ML estimates for known or invented materials:

We ran ML-r²SCAN+rVV10 on Li2Mg2Zn3S6 (space group Ibam) and found that its shear modulus μ is 24 GPa.

When Mg16NbSi15O48 (space group P1) is calculated with ML-DFT-r2SCAN, the shear modulus μ is 76 GPa.

When Ti2CBi (space group R-3m) is calculated with ML-DFT-r2SCAN, the shear modulus μ is 48 GPa.

When Ni<sub>3</sub>ZnGa<sub>3</sub>Al (space group Cmmm) is calculated with ML-DFT-r2SCAN, the shear modulus μ is 64 GPa.